| formula | space group | case | functional | remark | result |
|---|---|---|---|---|---|
| Ir2Pd7Pt14Rh2 intermetallic | C2/m, No. 12 | - | ML-r²SCAN | - | predicted VBM–CBM gap 0.00 eV |
| glassy S53Ge32Sb15 | - | - | ML-r2SCAN+D3 | a learned potential made the glass | formation energy -0.17 eV/atom |
| CsTh2Sb3 | P21/m | - | ML-r2SCAN and r2SCAN+rVV10 | - | low-frequency dielectric constant 20.8 |
| SiSeS | C2/m, No. 12 | sodium interstitial defect, in the growth regime where the defect forms most readily | ML-r2SCAN+rVV10 with HSE06 band edges | further charges may be stable | midgap formation energy 0.71 eV |
| (100) ordered Sc0.6In0.4N surface | Pnma, No. 62 | from the bulk band edges | ML-r²SCAN | - | ionization potential (IP) 4.34 eV |
| RhIr2 intermetallic | Immm, No. 71 | - | ML-r²SCAN | - | intrinsic resistivity at 300 K 6.5 uOhm cm |
| amorphous Sb93Ta7 oxide | - | - | ML-r²SCAN | a learned potential made the glass | formation energy -1.83 eV/atom |
| YMnCu2TcO8 | P-1, No. 2 | - | ML-HSE | - | predicted VBM–CBM gap 1.41 eV |
| VRh2Te4Se2 | P3m1, No. 156 | - | ML-HSE | - | predicted VBM–CBM gap 0.00 eV |
| TiSnSbRh | Immm, No. 71 | - | ML-r²SCAN | - | intrinsic resistivity at 300 K 60 uOhm cm |
| ordered Mg0.5Zn0.5S | P-4m2, No. 115 | - | ML-r2SCAN+rVV10 | without LO-TO splitting | top zone-centre optical mode 361 cm-1 |
| CaCo2B2 | I4/mmm | (001) surface | an ML model of the study of adsorption in HSE06 (starting from r2SCAN's structures) | - | HSE06 adsorption energy of CO -1.73 eV |
| Nb3Ir/AlGaN2(000-1) Schottky contact | - | - | ML-r²SCAN | - | interfacial energy 0.99 J/m2 |
| CrGe2O6 | Pnma, No. 62 | - | ML-HSE | - | ε∞ 4.89 |
| HfZrMoPd intermetallic | F-43m, No. 216 | - | ML-r²SCAN | - | predicted VBM–CBM gap 0.00 eV |
| barium calcium europium antimonide (BaCaEuSb2) | Cmc21, No. 36 | - | ML-r2SCAN+rVV10 | - | predicted VBM–CBM gap 0.08 eV |